Estimated by a model fitted to DFT

{"compound": "zinc-blende GaSb", "system": "Ta on Ga's site next to W on Ga's site", "method": "ML-estimated HSE06", "binding energy (positive if they attract) (Fermi level at the valence band's top) [eV]": 0.08}
{"compound": "diamond", "system": "nearest-neighbour pair of interstitial C and the Mn_i defect", "method": "ML-estimated HSE06", "pair binding energy at total charge +2 [eV]": 3.57}
{"compound": "ferroelectric orthorhombic hafnium oxide", "system": "complex of vanadium at an interstitial site and Si replacing O", "method": "surrogate HSE", "complex binding energy for Si(O)⁴⁺ + vanadiumᵢ²⁺ → (Si(O)–vanadiumᵢ)⁶⁺ (energy released on pairing) [eV]": -0.65}
{"compound": "rock-salt MgO", "system": "diffusing Fe interstitials with charge +1", "method": "estimated r2SCAN", "activation energy for migration [eV]": 0.22}
{"compound": "hexagonal La2O3", "space_group": "P-3m1", "system": "C_O substitutional defect immediately neighbouring an extra Co atom between lattice sites", "method": "surrogate HSE06", "binding energy evaluated at mid-gap [eV]": 0.2}
{"compound": "germanium", "system": "substitutional C on the Ge sublattice paired with substitutional F on the Ge sublattice", "method": "ML-estimated HSE06", "binding energy (positive if they attract) (C_Ge(0) + F_Ge(+1) → C_Ge–F_Ge(+1)) [eV]": 0.91}
{"compound": "rutile TiO2", "system": "nearest-neighbor pair of a Na atom at an interstitial site and N on the O site", "method": "ML-predicted HSE06", "neutral-state association energy [eV]": 2.22}
{"compound": "Hf0.5Zr0.5O2 in hafnia's polar orthorhombic form, with Hf and Zr in alternate (001) planes", "system": "complex of a single Al atom replacing Zr and the Si_Zr substitutional defect at nearest-neighbour separation", "method": "surrogate HSE06", "remark": "shallow levels aren't counted", "0/-1 ionization level above the VBM [eV]": 1.08}
{"compound": "4H-SiC", "space_group": "P63mc", "system": "Mo-on-Si substitution adjacent to the As_Si substitutional defect", "method": "ML-HSE06", "complex binding energy for total charge +3 [eV]": -0.9}
{"compound": "tetragonal SrTiO3", "system": "single I atom replacing O as a nearest neighbour of one Na atom in place of a host Sr atom", "method": "surrogate HSE06", "binding energy (positive if they attract) (Fermi level at mid-gap) [eV]": 0.33}
{"compound": "wurtzite GaN", "system": "complex of arsenic on the gallium site and a Ti_Ga substitution", "method": "ML-estimated HSE06", "complex binding energy, As_Ga(0) + Ti_Ga(0) → As_Ga–Ti_Ga(0) [eV]": 0.44}
{"compound": "α-Al2O3", "system": "B on Al's site next to a vacancy of O", "method": "ML-HSE06", "binding energy (positive if they attract) (B_Al(-2) + v_O(-2) → B_Al–v_O(-4)) [eV]": 1.09}
{"compound": "wurtzite AlN", "system": "complex of carbon replacing an aluminum atom and a Na_i interstitial", "method": "ML-predicted HSE06", "remark": "shallow levels aren't counted", "location of ε(-1/-2) above the valence band edge [eV]": 4.37}
{"compound": "h-BN", "space_group": "P63/mmc", "system": "substitutional Mn on the B site adjacent to the C_B substitutional defect", "method": "ML-estimated HSE06", "reaction energy gain for C_B(+1) + Mn_B(+1) → C_B–Mn_B(+2) [eV]": -0.45}
{"compound": "SiGe, ordered as zinc blende (the real alloy is random)", "system": "nearest-neighbour configuration of a vacant Si site and one Zn atom in place of a host Si atom", "method": "surrogate HSE06", "remark": "shallow levels aren't counted", "transition level above valence band (-2/-3) [eV]": 0.92}
{"compound": "sinoite (Si2N2O)", "system": "Zr_Si-Ni_i complex", "method": "surrogate HSE06", "complex binding energy, Zr_Si(0) + Ni_i(+1) → Zr_Si–Ni_i(+1) [eV]": 0.44}
{"compound": "Y2O3", "system": "F interstitial in charge state +1, bixbyite", "method": "surrogate HSE06", "hopping barrier for long-range diffusion [eV]": 2.39}
{"compound": "zinc-blende ZnSe", "system": "Li on the Zn sublattice in the first coordination shell of a single Si atom replacing Se", "method": "surrogate HSE06", "binding energy (positive if they attract) (Li_Zn(-1) + Si_Se(+2) + h⁺ → Li_Zn–Si_Se(+2)) [eV]": 1.39}
{"compound": "2H-MoS2", "system": "F_S-Hf_Mo pair", "method": "ML-HSE06", "remark": "shallow levels aren't counted", "ε(0/-1) measured down from the conduction band edge [eV]": 1.16}
{"compound": "α-quartz SiO2", "system": "I_O-O_i pair", "method": "ML-predicted HSE06", "association energy for I_O(+1) + O_i(-1) → I_O–O_i(0) [eV]": 2.92}
{"compound": "diamond cubic Si", "space_group": "Fd-3m", "system": "Se on Si's site next to interstitial Co", "method": "ML-estimated HSE06", "binding energy with the Fermi level at the valence band's top [eV]": -0.76}
{"compound": "NiSi", "space_group": "Pnma", "system": "vacancy-mediated Te diffusion, orthorhombic, on Ni's site, paired with a vacancy of Ni", "method": "estimated r2SCAN", "migration barrier [eV]": 2.43}
{"compound": "zincite (ZnO)", "system": "substitutional Nb on the Zn site immediately neighbouring one Mo atom in place of a host Zn atom", "method": "ML-HSE06", "remark": "shallow levels aren't counted", "position of the +3/+2 level above the VBM [eV]": 1.63}
{"compound": "zinc-blende GaAs", "system": "single K atom replacing Ga and the Ti-on-Ga substitution side by side", "method": "estimated HSE06", "remark": "shallow levels aren't counted", "energy of the -1/-2 transition above the valence band top [eV]": 1.33}